Machine-learning estimates (not simulated directly):

We ran ML-r2SCAN+rVV10 on CuZn(110) on top of C-ended W₂C(110) (remark: this method failed a lab check) and found that its work of separation is 2.49 J/m². We ran ML-r2SCAN+rVV10 on monoclinic HfS₃(001) on top of fcc Cu(100), lattice match 4 (remark: this method failed a lab check) and found that its work of separation is 1.50 J/m². We ran ML-r²SCAN on ZrPd2Ni in P31 and found that its estimated band gap is 0.00 eV. We ran ML-HSE on CsPO₂ in C2/m and found that its estimated band gap is 4.62 eV. When the Ir_C + C_Ir antisite pair in BaIr₂C in P4/mmm (charge: 0) is calculated with ML-r²SCAN, the energy to exchange two nearby atoms is 3.13 eV. We ran ML-r2SCAN+rVV10 on As₂OS₂ in P2₁/c (remark: without LO-TO splitting) and found that its highest zone-center phonon is 656 cm⁻¹. When the TaB₂/ZnTe(001) metal-semiconductor junction is calculated with ML-r²SCAN, the interface energy is 1.37 J/m². We ran ML-r²SCAN on VWNiCo9 in P-3m1 and found that its plasma frequency is 3.04 eV. We ran ML-r2SCAN+rVV10 with HSE06 band edges on the tetragonal MgF₂(101)/triclinic HfZrO₄(110) [baddeleyite (110)] heterojunction and found that its valence offset (film less substrate) is -2.84 eV. When BaF₄ in I4/mmm is calculated with ML-HSE, the estimated band gap is 3.56 eV. We ran ML-r²SCAN on ScGaF₆ in Fm3̄m and found that its shear modulus is 55 GPa. When monolayer WSSe (Se side down) on RhTe2 is calculated with ML-r2SCAN+rVV10 with HSE06 band edges (remark: this method failed a lab check), the electron barrier is 1.48 eV. When a (001) slab of HfTi₃Zn₂P₂N₁₀ in P1̄ is calculated with ML-r²SCAN, the surface energy is 1.28 J/m². When melt-quenched amorphous tin aluminum zinc silicon oxide (Sn₀.₇₁Al₀.₁₅Zn₀.₀₉Si₀.₀₅O₁.₈₃₅) is calculated with ML-r2SCAN+rVV10 (remark: a learned potential made the glass), the formation energy is -1.98 eV/atom. When Ni2V2O7 in C2/m is calculated with ML-HSE, the estimated band gap is 3.33 eV. We ran ML-HSE on N vacancy in HfZr2N4 in C2/m (remark: further charges may be stable) and found that its transition level above valence band (+1/0) is 1.75 eV. We ran ML-r²SCAN on Sm2HfV2RuO8 in Cm and found that its formation energy is -2.96 eV per atom. When Cd₁₀In₂₄Ga₃Bi₁₀ in P3̄ is calculated with ML-r²SCAN, the formation energy is 0.02 eV per atom. We ran ML-RPBE on a (001) slab of La₅Zr₄P₁₀ in C2/m and found that its adsorption energy of O by RPBE is -0.64 eV. We ran ML-HSE06 + spin-orbit coupling on the Al₀.₂₅Ga₀.₇₅Sb/In₀.₁₈₇₅Al₀.₈₁₂₅As₀.₅Sb₀.₅ heterojunction, (001) orientation, at the in-plane lattice constant of InP (remark: this method failed a lab check) and found that its electron barrier from the first layer into the second is -0.01 eV. We ran ML-r2SCAN with hybrid band edges on Si with an a-Si₀.₈Nb₀.₂O₂.₁ overlayer (remark: a learned potential made the glass; this method failed a lab check) and found that its electron barrier is 1.57 eV. We ran ML-r2SCAN+rVV10 on N and O on each other's sites in C14H28Mn3N6O20P4 in P-1 (charge: 0) and found that its energy to exchange two nearby atoms is 0.81 eV. When monoclinic MnPS₃(001) on top of cubic TaIr₃(111) is calculated with ML-r2SCAN+rVV10 (remark: this method failed a lab check), the work of separation is 1.59 J/m². When ThTiO4 in I41/a is calculated with ML-r²SCAN, the static dielectric constant is 23.6.